Surrogate-model predictions for known or invented materials.

- BaO (P63/mmc), Ni_Ba, growth conditions giving the lowest defect formation energy: ML-r2SCAN with HSE06 band edges (remark: further charges may be stable) defect formation energy at the valence band maximum (q = 0) 1.84 eV
- HgAs2 (P-3m1), O_As, growth conditions giving the lowest defect formation energy: ML-r2SCAN with HSE06 band edges (remark: further charges may be stable) defect formation energy at the valence band maximum (q = 0) 1.80 eV
- Sn2ZnMgAs4 (I-4), Li_Mg, growth conditions giving the lowest defect formation energy: ML-r2SCAN+rVV10 with HSE06 band edges (remark: further charges may be stable) defect formation energy at the valence band maximum (q = 0) 0.98 eV
- BiCoHf (F-43m), V_Hf, growth conditions giving the lowest defect formation energy: ML-r2SCAN with HSE06 band edges (remark: further charges may be stable) defect formation energy at the valence band maximum (q = 0) 2.54 eV
- CrHg2CuSe4 (I-4), Cu_Hg, growth conditions giving the lowest defect formation energy: ML-r2SCAN+rVV10 with HSE06 band edges (remark: further charges may be stable) defect formation energy at the valence band maximum (q = 0) 0.46 eV
- CaSiO3 (P-1), interstitial Si, in the growth that favours it most: ML-r2SCAN with HSE06 band edges (remark: further charges may be stable) defect formation energy at the valence band maximum (q = 0) 4.96 eV
- K4Au6S5 (P-62c), Au vacancy, in the growth that favours it most: ML-r2SCAN with HSE06 band edges (remark: further charges may be stable) defect formation energy at the valence band maximum (q = 0) 0.88 eV
- Sn2O3 (R-3), N_O, growth conditions giving the lowest defect formation energy: ML-r2SCAN+rVV10 with HSE06 band edges (remark: further charges may be stable) defect formation energy at the valence band maximum (q = 0) 2.15 eV